Estimates, from a fitted model

Columns: ML-estimated formation enthalpy [eV per atom]; ML-estimated Debye temperature θ_D [K]; ML-estimated polycrystalline Young's modulus [GPa]; ML-estimated fusion temperature [K]
Mg₂GeIn₂Se₇ is -0.9, 209, 42.8, 1100
EuAl3 is -0.35, 345, 102, 1400
CsSbO₃ is -1.8, 262, 61, 1400
NdNaRb₂Cl₆ is -2.4, 192, 25.5, 1000
CoBi2I2Se2Br2 is -0.47, 129, 26.7, 750
FeAl2Se4 is -0.9, 247, 55, 1400
CeLaOS2 is -3.0, 287, 99, 2100
Tb₅P₃ is -1.4, 275, 107, 2200
PPt3 is -0.37, 204, 134, 1400
I₃N is 0.35, 102, 13.7, 310
Mg₂TlS₂ is -1.2, 240, 55, 1300
AlCr2Pd is -0.31, 373, 158, 1700
NaNi3BrO6 is -1.0, 413, 106, 1300
Tl3Cr2Cl15 is -1.0, 150, 18.0, 500
Co₃K₂S₄ is -0.9, 250, 46.7, 1300
WMg₆O₈ is -2.9, 669, 246, 2300
GaInSi₂S₇ is -0.8, 269, 46.2, 1100
Ag₃BiSe₃ is -0.20, 127, 25.5, 820
Fe12P5 is -0.42, 461, 213, 1400
Ga₂GeS is -0.43, 319, 85, 940
CaY₂O₄ is -3.7, 493, 169, 2400
strontium nitride (Sr₃N₂) is -0.70, 292, 69, 1500
Ba₈GeO₆ is -2.4, 232, 62, 1700
MgRb₂H₄ is -0.34, 288, 31.7, 730